Estimated by a model fitted to DFT

surrogate r²SCAN+rVV10 gives cubic LaCd (100) on tetragonal tetrapalladium sulfide (001) a work of separation of 4.13 J m-2. surrogate r²SCAN+rVV10 predicts that trigonal palladium thiophosphate (0001) on trigonal CaZn2P2 (0001) has a work of separation of 0.17 J m-2. surrogate r²SCAN+rVV10 predicts that hexagonal ruthenium (0001) on cubic HoMg (110) has a work of separation of 3.63 J m-2. surrogate r²SCAN+rVV10 predicts that trigonal Co2AlSi2 (01-11) on orthorhombic Ru5Si3 (110) has a work of separation of 4.55 J m-2. surrogate r²SCAN+rVV10 gives Fm-3m LaMg3(111) on R-3 In6WO12(0001) (remark: this method failed a lab check: work of separation) a work of separation of 2.52 J m-2. surrogate r²SCAN+rVV10 predicts that Fm-3m YH2(111) on R-3m Pt3Te4(0001) has a work of separation of 1.05 J m-2. surrogate r²SCAN+rVV10 gives cubic lanthanum dihydride (111) on hexagonal gallium(II) sulfide (0001) (remark: this method failed a lab check: work of separation) a work of separation of 0.73 J m-2. surrogate r²SCAN+rVV10 predicts that cubic lithium (100) on cubic iridium (100) has a work of separation of 3.84 J m-2. surrogate r²SCAN+rVV10 gives cubic cesium lead chloride (110) on tetragonal silver indium sulfide (110) a work of separation of 0.38 J m-2. surrogate r²SCAN+rVV10 gives tetragonal AlGaAs2 (100) [zincblende (110)] on orthorhombic silver copper sulfide (010) a work of separation of 1.17 J m-2. surrogate r²SCAN+rVV10 predicts that hexagonal tantalum diboride (0001) on orthorhombic IrGe (001) has a work of separation of 4.34 J m-2. surrogate r²SCAN+rVV10 predicts that orthorhombic iron monoboride (210) on tetragonal CoPt (001) has a work of separation of 4.44 J m-2. surrogate r²SCAN+rVV10 predicts that cubic HfRu (111) on cubic palladium (100) has a work of separation of 4.82 J m-2. surrogate r²SCAN+rVV10 predicts that gold (111)/silicon nitride (10−10) (α-silicon nitride type) (remark: this method failed its lab check) has a work of separation of 1.57 J m-2. surrogate r²SCAN+rVV10 gives P-3m1 MgCl2(0001) on P63/mmc LiO(10-10) a work of separation of 0.15 J m-2. surrogate r²SCAN+rVV10 gives Fm-3m Co(111) on Pm-3n Nb3Pt(100) a work of separation of 4.24 J m-2.